## Rb2BaCl4 [I4/mmm]
ML-HSE results
predicted min. direct gap: 6.08 eV

## Li<sub>2</sub>Sr<sub>3</sub>HfO<sub>6</sub> [C2/m]
ML-r²SCAN results
predicted min. direct gap: 4.44 eV

## ZnH<sub>13</sub>C<sub>11</sub>I<sub>2</sub>N<sub>5</sub> [Cm]
ML-r2SCAN+rVV10 results
predicted min. direct gap: 2.69 eV

## HfO(PO<sub>3</sub>)<sub>2</sub> [I-4]
ML-r2SCAN+rVV10 results
predicted min. direct gap: 6.06 eV